Neural-network predictions for known or invented materials (not calculations).

Compound & Space group & Method & Bare Drude plasma energy [eV] \\
\hline
Ru$_5$Co$_2$La$_2$ & R3m, No. 160 & ML-DFT-r2SCAN & 2.8 \\
AgMn$_3$Ba$_2$As$_4$ & P$\bar{4}$m2, No. 115 & ML-DFT-r2SCAN & 1.8 \\
Co3SnSi & R-3m & ML-DFT-r2SCAN & 3.1 \\
TlSr$_2$N & Cmcm, No. 63 & ML-DFT-r2SCAN & 2.7 \\
Ni$_2$Fe$_4$ZnSc$_3$Ca$_6$ & P4/mmm, No. 123 & ML-DFT-r2SCAN & 2.3 \\
GaNiW & Pnma, No. 62 & ML-DFT-r2SCAN & 3.3 \\
PbZnAu2 & P-3 & ML-DFT-r2SCAN & 5.8 \\
Hf$_2$RuMo & Pmm2, No. 25 & ML-DFT-r2SCAN & 5.3 \\
Ca10Nb2In3Rh12 & Cmmm & ML-DFT-r2SCAN & 2.9 \\
AuAg$_2$Mg$_4$La & R$\bar{3}$m, No. 166 & ML-DFT-r2SCAN & 4.4 \\
La2ZnIn8Ga6Pd6 & C2/m & ML-DFT-r2SCAN & 4.5 \\
Ga$_2$Pt$_3$Y$_3$ & Pccm, No. 49 & ML-DFT-r2SCAN & 3.0 \\